Approximate values from a learned model (not first-principles results)

When YRhIr (F4̄3m) is calculated with ML-r2SCAN meta-GGA, the resistivity at 300 K is 17.0 μΩ cm. When CeGe4Pt3 (Pma2) is calculated with ML-r2SCAN meta-GGA, the resistivity at 300 K is 47 μΩ cm. When Mn₂Zn₄Co₁₆N₉ (I4̄m2) is calculated with ML-r2SCAN meta-GGA, the resistivity at 300 K is 76 μΩ cm. We ran ML-r2SCAN meta-GGA on Ti₁₁BeC₉ (P6₂22) and found that its resistivity at 300 K is 40.8 μΩ cm. We ran ML-r2SCAN meta-GGA on Sc5Si3 (P63/mcm) and found that its resistivity at 300 K is 97 μΩ cm. We ran ML-r2SCAN meta-GGA on Ti₄Ge₂Si₅ (Ibam) and found that its resistivity at 300 K is 28.4 μΩ cm. When ScFe₃B₇ (P6/mmm) is calculated with ML-r2SCAN meta-GGA, the resistivity at 300 K is 39.2 μΩ cm. We ran ML-r2SCAN meta-GGA on ZrIr₃ (Pm3̄m) and found that its resistivity at 300 K is 10.1 μΩ cm. We ran ML-DFT (PBEsol) on Sr₃Ca₂Pd₆Pt₄O₁₀ (P3m1) and found that its resistivity at 300 K is 24.5 μΩ cm. We ran ML-r2SCAN meta-GGA on Y₆Co₃Ni (Pmn2₁) and found that its resistivity at 300 K is 163 μΩ cm. We ran ML-DFT (PBEsol) on Ag₅Te₃ (I4/mcm) and found that its resistivity at 300 K is 66 μΩ cm. We ran ML-r2SCAN meta-GGA on TiVSe₄ (P2/m) and found that its resistivity at 300 K is 107 μΩ cm. We ran ML-r2SCAN meta-GGA on GaNiGe₈Pd₆ (Pm) and found that its resistivity at 300 K is 24.8 μΩ cm. We ran ML-r2SCAN meta-GGA on ZrBeB (Imma) and found that its resistivity at 300 K is 21.2 μΩ cm. We ran ML-r2SCAN meta-GGA on La₇Ni₅ (C2/m) and found that its resistivity at 300 K is 148 μΩ cm. We ran ML-DFT (PBEsol) on NbAl₂Ga₂Ru₃ (I4/mmm) and found that its resistivity at 300 K is 20.3 μΩ cm.